Ag0.93Au0.07 (Fm-3m); ML-estimated elastic constant C12; 89 GPa